Calculated results with some random noise added

{"compound": "4H-SiC", "system": "substitutional Si on the C sublattice paired with substitutional Ti on the Si sublattice", "method": "approximate HSE06", "+1/0 charge-state transition energy above the VBM [eV]": 0.64}
{"compound": "YOF", "space_group": "R-3m", "system": "+1 state of K atom at an interstitial site, rhombohedral", "method": "approximate r2SCAN", "migration enthalpy (within the (0 0 1) plane) [eV]": 2.23}
{"compound": "HfO2", "space_group": "Pca21", "system": "nearest-neighbour configuration of La at a site normally held by Hf and Al at a site normally held by Hf", "method": "approximate HSE06", "remark": "the host may rearrange around Al_Hf–La_Hf(0)", "pair binding energy (Al_Hf(0) + La_Hf(0) → Al_Hf–La_Hf(0)) [eV]": 1.63}
{"compound": "sinoite (Si2N2O)", "system": "B_Si-V_N complex", "method": "approximate HSE06", "remark": "B_Si–v_N can rearrange into a lower defect; v_N can rearrange into a lower defect", "binding energy (positive if they attract) (B_Si(-1) + v_N(-1) → B_Si–v_N(-2)) [eV]": -0.84}
{"compound": "GaP", "space_group": "F-43m", "system": "interstitial As atoms in charge state +1, zinc-blende", "method": "approximate r2SCAN", "migration barrier (in all three dimensions) [eV]": 0.71}
{"compound": "ZnS", "system": "La on interstitial sites in the +3 charge state, zinc-blende", "method": "approximate HSE06", "hopping barrier for long-range diffusion (in all three dimensions) [eV]": 1.35}
{"compound": "ZnTe", "space_group": "F-43m", "system": "interstitially diffusing Mn in the +2 charge state, zinc-blende, unpaired electrons: 5", "method": "approximate HSE06", "rate-limiting migration barrier (in all three dimensions) [eV]": 0.88}
{"compound": "rutile GeO2", "space_group": "P42/mnm", "system": "single Ge vacancy paired with a vacancy left by a missing O atom at nearest-neighbour distance", "method": "approximate HSE06", "remark": "v_Ge–v_O can rearrange into a lower defect; v_Ge can rearrange into a lower defect", "defect-pair binding energy for v_Ge(-3) + v_O(+2) → v_Ge–v_O(-1) [eV]": 3.9}
{"compound": "alpha-Al2O3", "system": "C on O's site next to interstitial Cu", "method": "approximate HSE06", "remark": "the host may rearrange around C_O–Cu_i(-3); a level of C_O–Cu_i may be missing", "ε(-1/-3) − E_V [eV]": 8}
{"compound": "wurtzite GaN", "space_group": "P63mc", "system": "nearest-neighbor pair of an extra, interstitial hydrogen atom and phosphorus in place of one nitrogen atom", "method": "approximate HSE06", "pair binding energy (P_N(0) + H_i(+1) → P_N–H_i(+1)) [eV]": 0.06}
{"compound": "hexagonal La2O3", "space_group": "P-3m1", "system": "single Sr atom replacing La paired with Si substituting for La at nearest-neighbour distance", "method": "approximate HSE06", "binding energy (positive if they attract) (Si_La(+1) + Sr_La(0) → Si_La–Sr_La(+1)) [eV]": 0.28}
{"compound": "bixbyite In2O3", "system": "one C atom in place of a host O atom directly beside a vacancy left by a missing O atom", "method": "approximate HSE06", "equilibrium binding energy at the conduction band's bottom [eV]": 1.64}
{"compound": "HfZrO4", "space_group": "Pc", "system": "Al at a Hf site paired with W substituting for Hf, an ordered alloy", "method": "approximate HSE06", "remark": "some electrons of Al_Hf–W_Hf(-5) may be the host's own; Al_Hf–W_Hf(-5) may not be converged; some electrons of W_Hf(-4) may be the host's own", "fixed-charge binding energy for Al_Hf(-1) + W_Hf(-4) → Al_Hf–W_Hf(-5) [eV]": -0.17}
{"compound": "ZnSe", "space_group": "F-43m", "system": "Zr atom at an interstitial site, q = +2, zinc-blende, unpaired electrons: 2", "method": "approximate r2SCAN", "remark": "The search reached its limit of time before it had tried every likely hop, so a lower path is likelier than usual; If the spin changes on the way, to 0 unpaired electrons, the barrier in r2SCAN could be as low as 0.74 eV; If the spin changes on the way, to 0 unpaired electrons, the barrier in HSE06 could be as low as 0.90 eV", "activation energy for migration (in all three dimensions) [eV]": 1.52}
{"compound": "diamond cubic Si", "space_group": "Fd-3m", "system": "Zn on Si's site next to interstitial Si", "method": "approximate HSE06", "remark": "Zn_Si–Si_i(+2) has rearranged away from the named sites; Zn_Si–Si_i(+1) has rearranged away from the named sites", "energy of the +2/+1 transition above the valence band top [eV]": 0.41}
{"compound": "AlAs", "space_group": "F-43m", "system": "diffusing Fe interstitials in the 0 charge state, zinc-blende, unpaired electrons: 2", "method": "approximate HSE06", "migration barrier (in all three dimensions) [eV]": 0.92}
{"compound": "wurtzite ZnO", "space_group": "P63mc", "system": "Cu on the Zn sublattice in the first coordination shell of Cl on the O sublattice", "method": "approximate HSE06", "Fermi-level-dependent binding energy at the conduction band's bottom [eV]": 1.05}
{"compound": "beta-Ga2O3", "space_group": "C2/m", "system": "F on O's site next to F on O's site", "method": "approximate HSE06", "remark": "at or just beyond a band edge in HSE06", "charge transition level (+2/0) below the conduction band minimum [eV]": -0.39}
{"compound": "monoclinic ZrO2", "space_group": "P21/c", "system": "Sc at a Zr site beside F at an O site", "method": "approximate HSE06", "+1/0 transition level relative to the CBM (downward) [eV]": 4.6}
{"compound": "hafnon (HfSiO4)", "system": "interstitial H next to interstitial H", "method": "approximate HSE06", "binding energy (positive if they attract) (H_i(-1) + H_i(-1) → H_i–H_i(-2)) [eV]": 0.19}
{"compound": "β-Si3N4", "system": "Mg at a Si site paired with Mg substituting for Si", "method": "approximate HSE06", "binding energy (attraction positive) for Mg_Si(-2) + Mg_Si(-1) → Mg_Si–Mg_Si(-3) [eV]": -0.57}
{"compound": "ZrSiO4", "system": "interstitially diffusing Pd, q = +2, zircon-type", "method": "approximate r2SCAN", "migration barrier (along [0 0 1]) [eV]": 1.23}
{"compound": "c-BN", "system": "S-on-N substitution in the first coordination shell of the C_B substitutional defect", "method": "approximate HSE06", "remark": "C_B–S_N can rearrange into a lower defect", "defect-pair binding energy for C_B(+1) + S_N(+1) → C_B–S_N(+2) [eV]": -0.78}
{"compound": "zinc-blende CdTe", "space_group": "F-43m", "system": "nearest-neighbour pair of substitutional As on the Te site and one As atom in place of a host Te atom", "method": "approximate HSE06", "remark": "a lower state of As_Te–As_Te(+1) may be missing; the host may rearrange around As_Te(+1)", "complex binding energy, As_Te(0) + As_Te(+1) → As_Te–As_Te(+1) [eV]": 0.57}
{"compound": "wurtzite AlN", "space_group": "P63mc", "system": "single C atom replacing N next to Li at a site normally held by Al", "method": "approximate HSE06", "remark": "C_N–Li_Al can rearrange into a lower defect", "neutral complex dissociation energy [eV]": 0.88}
{"compound": "α-quartz SiO2", "space_group": "P3221", "system": "Al on Si's site next to Zr on Si's site", "method": "approximate HSE06", "binding energy (positive if they attract) (Al_Si(-1) + Zr_Si(0) → Al_Si–Zr_Si(-1)) [eV]": 0.03}
{"compound": "In0.5Ga0.5As, with In and Ga in alternate (001) planes (the real alloy is mostly random)", "system": "1NN complex of a single Sn atom replacing In with the Te_As substitutional defect", "method": "approximate HSE06", "binding energy (positive if they attract) (Fermi level at the conduction band's bottom) [eV]": -0.65}
{"compound": "zinc-blende InP", "system": "N_P-N_P complex", "method": "approximate HSE06", "binding energy (positive if they attract) (N_P(0) + N_P(0) → N_P–N_P(0)) [eV]": -0.4}
{"compound": "C-type Sc2O3", "system": "nearest-neighbor pair of Mg at a Sc site and F on the O site", "method": "approximate HSE06", "remark": "a level of F_O–Mg_Sc(-2) may be missing", "fixed-charge binding energy for F_O(-1) + Mg_Sc(-1) → F_O–Mg_Sc(-2) [eV]": 0.22}
{"compound": "zinc-blende GaAs", "system": "first-neighbour pair formed by the Se_As substitutional defect and N on the As sublattice", "method": "approximate HSE06", "binding energy associated with N_As(0) + Se_As(+1) → N_As–Se_As(+1) [eV]": 0.21}
{"compound": "TiN", "system": "Ag_Ti with a neighbouring V_Ti, rock-salt", "method": "approximate r2SCAN", "migration barrier (in all three dimensions) [eV]": 3.33}
{"compound": "alpha-SnO", "space_group": "P4/nmm", "system": "first-neighbour pair formed by a vacancy left by a missing Sn atom and substitutional In on the Sn site", "method": "approximate HSE06", "energy gain upon In_Sn(-1) + v_Sn(-2) + 2 h⁺ → In_Sn–v_Sn(-1) [eV]": 0.33}